Approximate values from a learned model for materials that may not exist (not simulated directly).

Compound, Space group, Case, Functional, Remark, Ionization energy [eV]
Ti2Au2AgLiO6, Ama2, "(0 1 0) surface, from the bulk band edges", ML-DFT-r2SCAN, -, 4.92
HgMg2S3, Fdd2, "(0 1 0) surface, from the bulk band edges", ML-DFT-HSE06, -, 6.94
MoHfO4, C2/m, "(0 1 0) surface, from the bulk band edges", ML-DFT-HSE06, -, 6.56
TiSiO4, Cmmm, "(1 0 0) surface, from the bulk band edges", ML-DFT-HSE06, -, 8.77
AlCuBaP2, Cmme, "(0 2 3) surface, from the bulk band edges", ML-DFT-HSE06, -, 4.09
MnSrO3, Pnma, "(1 0 0) surface, from the bulk band edges", ML-r2SCAN+U, -, 6.62
CdCaZnAsP, Cmc21, "(100) surface, from the bulk band edges", ML-DFT-r2SCAN, -, 4.31
PtCs2Br4, P4/mmm, "(1 1 1) surface, from the bulk band edges", ML-r2SCAN+rVV10, -, 5.68
WSrO4, P4/nbm, "(1 1 0) surface, from the bulk band edges", ML-DFT-HSE06, -, 7.40
SrPO3, P21/c, "(1 1 1) surface, from the bulk band edges", ML-DFT-HSE06, -, 7.15
TiMg2O4, Cm, "(1 0 0) surface, from the bulk band edges", ML-DFT-HSE06, -, 7.42
ScFeCa2O5, Pmc21, "(1 0 0) surface, from the bulk band edges", ML-DFT-HSE06, -, 5.74
PbFe2As2O10Zn2, C2/m, "(1 1 -2) surface, from the bulk band edges", ML-r2SCAN+U, -, 6.67
ScAs3Se6, Pmn21, "(1 2 0) surface, from the bulk band edges", ML-DFT-HSE06, -, 5.64
CaY2S2O2, P2/m, "(001) surface, from the bulk band edges", ML-DFT-HSE06, -, 5.68
Sc2Mg3GeS4, C2/m, "(1 1 -1) surface, from the bulk band edges", ML-DFT-HSE06, -, 4.16
Lu5KS8, R-3c, "(21-31) surface, from the bulk band edges", ML-r2SCAN+rVV10, -, 5.82
Al2GeTe, I-42d, "(0 0 1) surface, from the bulk band edges", ML-DFT-HSE06, -, 5.37
Ni3Zn2O8, C2, "(2 2 1) surface, from the bulk band edges", ML-r2SCAN+U, -, 7.03
P2Se3, Pnma, "(2 0 1) surface, from the bulk band edges", ML-r2SCAN+rVV10, -, 5.28
Sn4C2O12Bi2, P21/c, "(1 0 1) surface, from the bulk band edges", ML-DFT-HSE06, -, 5.99
Cs8SmY3Re4N16, P21/m, "(10-1) surface, from the bulk band edges", ML-DFT-r2SCAN, 4f levels left out, 2.60
AgSrAsO4, Cmcm, "(1 1 2) surface, from the bulk band edges", ML-DFT-HSE06, -, 6.40
CdK4Br6, R-3c, "(01-12) surface, from the bulk band edges", ML-r2SCAN+rVV10, -, 5.78